Surrogate-model predictions

With ML-HSE06, we obtain for P on O's site next to a vacancy of La in hexagonal La2O3 in P-3m1 (remark: shallow levels aren't counted) a (+6/+4) transition level above the valence band of 0.9 eV.
With estimated HSE06, we obtain for the (Liᵢ–Nᵢ) defect complex in beta-Ga₂O₃ in C2/m, no. 12 a binding energy Eb for Liᵢ[+1] + Nᵢ[0] ⇌ (Liᵢ-Nᵢ)[+1] (positive if bound) of 0.26 eV.
Calculations on the (W_Al–V_O) defect complex in θ-Al₂O₃ with ML-estimated HSE06 (remark: shallow levels aren't counted) yield a (+5/+4) transition level above the valence band of 0.82 eV.
With ML-HSE06, we obtain for the (Br_N–Cd_Al) defect complex in wurtzite AlN in P6₃mc, no. 186 a binding energy Eb for Br_N[0] + Cd_Al[−1] ⇌ (Br_N-Cd_Al)[−1] (positive if bound) of 0.54 eV.